Surrogate-model predictions

Calculations on Ca interstitial migration in 4H-SiC (doubly positive) with ML-predicted r2SCAN meta-GGA yield a migration barrier of 2.42 eV.

Calculations on O migration by the vacancy mechanism in ZnTe [F-43m] (zinc-blende, on Te's site, paired with a vacancy of Te, charge +2) with ML-r2SCAN meta-GGA yield a migration barrier of 1.42 eV.